Properties predicted by machine learning for known or invented materials (not first-principles results).

Formula & Theory & Remark & Schottky barrier to the conduction band [eV] \\
\hline
film of PtSb on Ga₂AsSb(110) & ML-r2SCAN with HSE06 band edges & this method failed a lab check & 0.23 \\
film of YRh on InAlP₂(001) & ML-r2SCAN with HSE06 band edges & this method failed a lab check & 0.82 \\
film of ScGa on Si(110), with interfacial N & ML-r2SCAN with HSE06 band edges & this method failed a lab check & 0.31 \\
film of Ca₂N on CdS(101̄0) & ML-r2SCAN with HSE06 band edges & this method failed a lab check & -0.13 \\
Mo2N on β-Ga2O3(100) & ML-r2SCAN with HSE06 band edges & this method failed a lab check & 0.45 \\
film of Rh₃Se₈ on β-Ga₂O₃(001) & ML-r2SCAN with HSE06 band edges & this method failed a lab check & 1.34 \\
film of ScPd on AlGaN₂(0001) & ML-r2SCAN with HSE06 band edges & this method failed a lab check & 1.54 \\
Cr on AlGaN2(000-1) & ML-r2SCAN with HSE06 band edges & this method failed a lab check & 1.51 \\
film of ErZn₁₂ on Ga₂AsSb(001) & ML-r2SCAN with HSE06 band edges & this method failed a lab check; 4f levels left out & 0.03 \\
film of Ru on diamond(001) & ML-r2SCAN with HSE06 band edges & this method failed a lab check & 4.39 \\
film of ScPd on diamond(001) & ML-r2SCAN with HSE06 band edges & this method failed a lab check & 4.31 \\
film of Cr₃Si on CdTe(110) & ML-r2SCAN with HSE06 band edges & this method failed a lab check & 0.04 \\
Mo2B on β-Ga2O3(010) & ML-r2SCAN with HSE06 band edges & this method failed a lab check & 0.46 \\
V2Ga5 on O-terminated diamond(001) & ML-r2SCAN with HSE06 band edges & this method failed a lab check & 3.30 \\
film of MgY on CdTe(001) & ML-r2SCAN with HSE06 band edges & this method failed a lab check & 0.04 \\
film of Rh₂P on Si(001), with interfacial B & ML-r2SCAN with HSE06 band edges & this method failed a lab check & 0.61 \\